Estimated by a model fitted to DFT

At the estimated r2SCAN+rVV10 level, a TiAl(110)/MgAl2C2(0001) stack (remark: this method failed a lab check: work of separation) shows a work of separation W_sep of 1.98 J m⁻².
At the estimated r2SCAN+rVV10 level, a Pb(111)/Hf2Si(101) stack shows a work of separation W_sep of 2.11 J m⁻².
At the estimated r2SCAN+rVV10 level, a WTe2(001)/HfC(100) stack shows a work of separation W_sep of 0.57 J m⁻².
At the estimated r2SCAN+rVV10 level, an InP(110)/AgInS2(110) stack shows a work of separation W_sep of 1.38 J m⁻².
At the estimated r2SCAN+rVV10 level, Ti(0001) on HfN(001) (rock salt structure) (remark: this method has passed no lab check, and failed one on pairs that react) shows a work of separation W_sep of 3.64 J m⁻².
According to estimated r2SCAN+rVV10, a Ti3O(0001)/Ni2Si(001) stack has a work of separation W_sep of 4.89 J m⁻².
At the estimated r2SCAN+rVV10 level, a Ti2GaN(0001)/monoclinic BiVO4(010) stack (remark: this method failed a lab check: work of separation) shows a work of separation W_sep of 4.08 J m⁻².
According to estimated r2SCAN+rVV10, a SrZn2P2(10-11)/tetragonal PbTiO3(100) stack has a work of separation W_sep of 1.16 J m⁻².
According to estimated r2SCAN+rVV10, an ErAuSn(110)/CdGeAs2(110) stack has a work of separation W_sep of 1.64 J m⁻².
According to estimated r2SCAN+rVV10, a TiSi2(010) [Cmcm]/MgSe(100) stack (remark: this method failed a lab check: work of separation) has a work of separation W_sep of 1.05 J m⁻².
At the estimated r2SCAN+rVV10 level, Pnma SrCO3(001) on Fm-3m Rb2Te(111) shows a work of separation W_sep of 0.61 J m⁻².
According to estimated r2SCAN+rVV10, R-3c LaAlO3(01-12) on I41/amd TiO2(112) has a work of separation W_sep of 1.93 J m⁻².
At the estimated r2SCAN+rVV10 level, Pnnm InS(010) on R-3m GaGeTe(0001) shows a work of separation W_sep of 0.24 J m⁻².
According to estimated r2SCAN+rVV10, a ZnSnP2(110)/AlGaAs2(100) [zincblende (110)] stack has a work of separation W_sep of 1.98 J m⁻².
At the estimated r2SCAN+rVV10 level, a SiTe2(01-11)/TiW(110) [bcc (110)] stack shows a work of separation W_sep of 3 J m⁻².
At the estimated r2SCAN+rVV10 level, In(101) on TiAl-ended Ti3AlC(001) (antiperovskite structure) (remark: this method has passed no lab check, and failed one on pairs that react) shows a work of separation W_sep of 2.04 J m⁻².
At the estimated r2SCAN+rVV10 level, P42/mnm IrO2(100) on P6/mmm YCu5(11-21) shows a work of separation W_sep of 3.41 J m⁻².
According to estimated r2SCAN+rVV10, Fm-3m SrSe(100) on Pnma MgB4(101) has a work of separation W_sep of 1.08 J m⁻².
According to estimated r2SCAN+rVV10, a LaRh(001)/HoS(100) stack has a work of separation W_sep of 1.49 J m⁻².
According to estimated r2SCAN+rVV10, the Sc2O3(110)–Y(0001) interface (remark: this method failed a lab check: a work of adhesion's change between two substrates) has a work of separation W_sep of 1.68 J m⁻².
According to estimated r2SCAN+rVV10, Pm-3m NdCd(100) on Fm-3m CaO(100) (remark: this method failed a lab check: work of separation) has a work of separation W_sep of 0.9 J m⁻².
At the estimated r2SCAN+rVV10 level, a Gd2BiO2(001)/MgO(100) stack (remark: this method failed a lab check: work of separation) shows a work of separation W_sep of 0.74 J m⁻².
According to estimated r2SCAN+rVV10, a TiRu(110)/LaCuOSe(100) stack (remark: this method failed a lab check: work of separation) has a work of separation W_sep of 2.19 J m⁻².
At the estimated r2SCAN+rVV10 level, Fm-3m Au(110) on R-3m PtCoO2(01-12) shows a work of separation W_sep of 1.74 J m⁻².
At the estimated r2SCAN+rVV10 level, an YB12(111)/Na(110) stack shows a work of separation W_sep of 1.77 J m⁻².
According to estimated r2SCAN+rVV10, P63/mmc Zr2InN(10-10) on R-3m Th3N4(0001) (remark: this method failed a lab check: work of separation) has a work of separation W_sep of 1.51 J m⁻².
At the estimated r2SCAN+rVV10 level, a BaZnF4(010)/LaInO3(100) stack shows a work of separation W_sep of 1.02 J m⁻².
According to estimated r2SCAN+rVV10, Im-3m Mo(100) on Fm-3m Li2O(111) (remark: this method failed a lab check: work of separation) has a work of separation W_sep of 1.04 J m⁻².
At the estimated r2SCAN+rVV10 level, a Cu(110)/In4Te3(010) stack (remark: this method failed a lab check: work of separation) shows a work of separation W_sep of 0.94 J m⁻².
At the estimated r2SCAN+rVV10 level, Fm-3m BaF2(110) on Pm-3m Ca3SnO(110) shows a work of separation W_sep of 0.82 J m⁻².
At the estimated r2SCAN+rVV10 level, a bcc W(100)/AuSn4(110) stack shows a work of separation W_sep of 3.46 J m⁻².
At the estimated r2SCAN+rVV10 level, Fm-3m Ag(110) on I41/amd YSi2(001) shows a work of separation W_sep of 2.11 J m⁻².